| compound | symmetry | method | lowest plasma frequency [eV] |
|---|---|---|---|
| C₂La₂Nb | C2/c, No. 15 | ML-r2SCAN | 2.0 |